Estimates for ideal, clean interfaces

SrSn(001) (Cmcm)/RbLuO2(0001) (R-3m) stack
functional: ML-predicted r²SCAN+rVV10
remark: this method failed a lab check: work of separation
work of separation: 0.31 J/m²

ZnS(100) (F-43m)/Sr2Sn(001) (Pnma) stack
functional: ML-predicted r²SCAN+rVV10
work of separation: 1.32 J/m²

I4/mmm OsAl2(001) on Pmn21 AgCd2GaS4(100)
functional: ML-predicted r²SCAN+rVV10
work of separation: 1.5 J/m²

Ti6O(0001) (P-31c)/AuZn(110) (Pm-3m) stack
functional: ML-predicted r²SCAN+rVV10
work of separation: 3.78 J/m²

I4/mcm Zr2Ni(101) on P-6m2 MoC(10-10)
functional: ML-predicted r²SCAN+rVV10
work of separation: 4.77 J/m²

Fm-3m SrO(100) on C2/m ZnV2O6(10-1)
functional: ML-predicted r²SCAN+rVV10
work of separation: 0.64 J/m²

Pt3Si(11-1) (C2/m)/Ta2N(10-10) (P-31m) stack
functional: ML-predicted r²SCAN+rVV10
work of separation: 4.12 J/m²

Ba3P2O8(0001) (R-3m)/Zn2V2O7(110) (C2/m) stack
functional: ML-predicted r²SCAN+rVV10
work of separation: 0.39 J/m²

Sb2TeSe2(0001) (R3m)/Ba2ZnAs2(010) (Ibam) stack
functional: ML-predicted r²SCAN+rVV10
work of separation: 0.52 J/m²

PdGe(011) (Pnma)/TiO2(100) (P42/mnm) stack
functional: ML-predicted r²SCAN+rVV10
remark: this method failed a lab check: work of separation
work of separation: 0.63 J/m²

Pm-3m ThRh3(110) on Imma BaAg2(011)
functional: ML-predicted r²SCAN+rVV10
work of separation: 2.41 J/m²

WC(10-11) (P-6m2)/ScAl3(111) (Pm-3m) stack
functional: ML-predicted r²SCAN+rVV10
work of separation: 3.62 J/m²

MoO2(100) (P42/mnm)/NaF(100) (Fm-3m) stack
functional: ML-predicted r²SCAN+rVV10
remark: this method failed a lab check: work of separation
work of separation: 0.25 J/m²

MoGe2(101) (Pnma)/BaAg5(11-21) (P6/mmm) stack
functional: ML-predicted r²SCAN+rVV10
work of separation: 2.01 J/m²

SrNbO3(010) (Pnma)/GeTe(100) (Fm-3m) stack
functional: ML-predicted r²SCAN+rVV10
remark: this method failed a lab check: work of separation
work of separation: 1.25 J/m²

ZrRu(111) (Pm-3m)/HfMo2(111) (Fd-3m) stack
functional: ML-predicted r²SCAN+rVV10
work of separation: 4.59 J/m²

CoSi(100) (P213)/AuZn(100) (Pm-3m) stack
functional: ML-predicted r²SCAN+rVV10
work of separation: 2.96 J/m²

Mg(0001) (P63/mmc)/BaTiO3(11-20) (R3m) stack
functional: ML-predicted r²SCAN+rVV10
remark: this method failed a lab check: work of separation
work of separation: 1.06 J/m²

TaTe2(20-1) (C2/m)/MnSb(10-10) (P63/mmc) stack
functional: ML-predicted r²SCAN+rVV10
work of separation: 0.48 J/m²

RbN3(101) (I4/mcm)/BaCu2Se2(001) (Pnma) stack
functional: ML-predicted r²SCAN+rVV10
work of separation: 0.68 J/m²

NaBr(110) (Fm-3m)/IrAs3(110) (Im-3) stack
functional: ML-predicted r²SCAN+rVV10
work of separation: 0.69 J/m²

P21 HfZrO4(001) [ferroelectric hafnia (100)] on R-3m B(01-12)
functional: ML-predicted r²SCAN+rVV10
work of separation: 2.98 J/m²

NbC(100) (Fm-3m)/Ba2PbO4(110) (I4/mmm) stack
functional: ML-predicted r²SCAN+rVV10
remark: this method failed a lab check: work of separation
work of separation: 2.3 J/m²

Zr3AlN(021) (Cmcm)/TmAu(110) (Pm-3m) stack
functional: ML-predicted r²SCAN+rVV10
work of separation: 2.75 J/m²